| formula | symmetry | case | functional | remark | transition level above valence band (+1/0) [eV] |
|---|---|---|---|---|---|
| AgGaS2 | Pmn21 | S on Ga's site | ML-HSE06 | further charges may be stable | 0.10 |
| Sr3In2As4 | R3m | As on In's site | ML-HSE06 | further charges may be stable | 0.24 |
| cubic Li2MgSi | P-43m | Pm atom occupying a Li lattice site | ML-r²SCAN with HSE06 band edges | further charges may be stable; 4f levels left out | 0.42 |
| monoclinic CuCrTiS4 | Cm | S-on-Cu antisite defect | ML-HSE06 | further charges may be stable | 0.56 |
| monoclinic RuSi2O6 | C2/c | Al atom occupying a Ru lattice site | ML-DD-RSH-CAM | further charges may be stable | 1.28 |
| tetragonal AgZn2AlS4 | I-42m | Nb atom occupying a Zn lattice site | ML-DD-RSH-CAM | further charges may be stable | 2.13 |
| tetragonal MgBeS2 | I-42d | Fe atom occupying a Mg lattice site | ML-r²SCAN with HSE06 band edges | further charges may be stable | 1.25 |
| monoclinic CdGeAsP | Cc | Tm atom occupying a Cd lattice site | ML-HSE06 | further charges may be stable; 4f levels left out | 1.05 |